Estimates from a network trained on simulations for known or invented materials (not simulated directly).

With ML-HSE06, we obtain for a F_O center in Y3CuO6 (space group P-1) (remark: further charges may be stable) a trap level E_t − E_v (+1/0) of 0.94 eV.
Calculations on an As_Al center in ordered Al0.25Ga0.75As (space group P-43m) with ML-r²SCAN+rVV10 with HSE06 band edges (remark: further charges may be stable) yield a trap level E_t − E_v (+1/0) of 0.98 eV.
Calculations on vanadium on the Tb site in matlockite-type terbium oxychloride with ML-r²SCAN with HSE06 band edges (remark: further charges may be stable; 4f levels left out) yield a trap level E_t − E_v (+1/0) of 2.30 eV.
Calculations on a S_i center in Mg5PbS6 (space group C2/m) with ML-r²SCAN with HSE06 band edges (remark: further charges may be stable) yield a trap level E_t − E_v (+1/0) of 0.27 eV.
With ML-r²SCAN with HSE06 band edges, we obtain for a Cl_O center in Pr5Si2O8(SeO3)3F (space group P-1) (remark: further charges may be stable; 4f levels left out) a trap level E_t − E_v (+1/0) of 2.51 eV.
With ML-r²SCAN with HSE06 band edges, we obtain for a Sm_Bi center in Mg7Sn2Bi2 (space group Cmmm) (remark: further charges may be stable; 4f levels left out) a trap level E_t − E_v (+1/0) of 0.21 eV.
With ML-r²SCAN with HSE06 band edges, we obtain for interstitial Nb in LaNbO4 (space group C2/c) (remark: further charges may be stable) a trap level E_t − E_v (+1/0) of 4.12 eV.
With ML-HSE06, we obtain for a H_i center in titanium disulfide (TiS2) (space group P-3m1) (remark: further charges may be stable) a trap level E_t − E_v (+1/0) of 0.62 eV.
Calculations on a Mn_Ca center in CaYCuTeSe2 (space group Cmcm) with ML-r²SCAN+rVV10 with HSE06 band edges (remark: further charges may be stable) yield a trap level E_t − E_v (+1/0) of 0.01 eV.
With ML-DD-RSH-CAM, we obtain for a Pt_i center in Rb2HgPb (space group Cmcm) (remark: further charges may be stable) a trap level E_t − E_v (+1/0) of 0.48 eV.
With ML-HSE06, we obtain for a F_Se center in Cu2CdSiTe2Se2 (space group Fmm2) (remark: further charges may be stable) a trap level E_t − E_v (+1/0) of 1.20 eV.
With ML-HSE06, we obtain for a H_i center in Mg2Ti3O8 (space group I4/mmm) (remark: further charges may be stable) a trap level E_t − E_v (+1/0) of 3.73 eV.
Calculations on As on S's site in ZrS3 (space group P21/m) with ML-r²SCAN+rVV10 with HSE06 band edges (remark: further charges may be stable) yield a trap level E_t − E_v (+1/0) of 1.07 eV.
With ML-HSE06, we obtain for Ag vacancy in Ca2LaAgS4 (space group P2/m) (remark: further charges may be stable) a trap level E_t − E_v (+1/0) of 0.12 eV.
Calculations on an Al_Si center in Fe2TiSi (space group Fm-3m) with ML-r²SCAN with HSE06 band edges (remark: further charges may be stable) yield a trap level E_t − E_v (+1/0) of 0.12 eV.
Calculations on a Ge_P center in MgP2 (space group P43212) with ML-r²SCAN with HSE06 band edges (remark: further charges may be stable) yield a trap level E_t − E_v (+1/0) of 0.42 eV.
Calculations on an Al_Hf center in ferroelectric orthorhombic hafnium oxide with ML-r²SCAN with HSE06 band edges (remark: further charges may be stable) yield a trap level E_t − E_v (+1/0) of 0.78 eV.
With ML-HSE06, we obtain for interstitial H in Mg2B24C (space group P-4n2) (remark: further charges may be stable) a trap level E_t − E_v (+1/0) of 2.45 eV.
With ML-r²SCAN with HSE06 band edges, we obtain for a Nb_Hf center in Hf3GeO8 (space group P-43m) (remark: further charges may be stable) a trap level E_t − E_v (+1/0) of 3.28 eV.
Calculations on a Li_Ca center in Ca2ZrO4 (space group Pbam) with ML-DD-RSH-CAM (remark: further charges may be stable) yield a trap level E_t − E_v (+1/0) of 1.38 eV.
Calculations on a V_B center in Na2InBTeSe3 (space group I-4) with ML-HSE06 (remark: further charges may be stable) yield a trap level E_t − E_v (+1/0) of 0.84 eV.
Calculations on a Ni_i center in Ni4Nb2O9 (space group P-3c1) with ML-r²SCAN with HSE06 band edges (remark: further charges may be stable) yield a trap level E_t − E_v (+1/0) of 3.10 eV.
With ML-r²SCAN with HSE06 band edges, we obtain for a W_Ta center in hexagonal perovskite Ba5Ta4O15 (remark: further charges may be stable) a trap level E_t − E_v (+1/0) of 3.81 eV.
Calculations on a Cl_O center in ordered CaZr0.5Ti0.5GeO5 (space group P-1) with ML-r²SCAN with HSE06 band edges (remark: further charges may be stable) yield a trap level E_t − E_v (+1/0) of 3.95 eV.
Calculations on a V_Ba center in ordered Ba0.5Sr0.5Si2 (space group Pnma) with ML-DD-RSH-CAM (remark: further charges may be stable) yield a trap level E_t − E_v (+1/0) of 0.26 eV.
Calculations on a C_O center in Ba2Sc2(B2O5)(BO3)2 (space group C2/c) with ML-DD-RSH-CAM (remark: further charges may be stable) yield a trap level E_t − E_v (+1/0) of 4.00 eV.
With ML-DD-RSH-CAM, we obtain for a Se_Sn center in CdSnSe2 (space group Cm) (remark: further charges may be stable) a trap level E_t − E_v (+1/0) of 0.17 eV.
Calculations on a V_Si center in BiSiTe3 (space group R-3) with ML-r²SCAN+rVV10 with HSE06 band edges (remark: further charges may be stable) yield a trap level E_t − E_v (+1/0) of 0.07 eV.
Calculations on an Al_Zn center in SrCaZnP2 (space group Cmc21) with ML-HSE06 (remark: further charges may be stable) yield a trap level E_t − E_v (+1/0) of 1.06 eV.
Calculations on an Y_Pd center in Nb2Pd3Se8 (space group Pbam) with ML-DD-RSH-CAM (remark: further charges may be stable) yield a trap level E_t − E_v (+1/0) of 0.78 eV.
With ML-r²SCAN with HSE06 band edges, we obtain for O on N's site in Li3BN2 (space group P21/c) (remark: further charges may be stable) a trap level E_t − E_v (+1/0) of 3.38 eV.
Calculations on a Ta_i center in Sr2TaAs3 (space group C2/c) with ML-HSE06 (remark: further charges may be stable) yield a trap level E_t − E_v (+1/0) of 0.78 eV.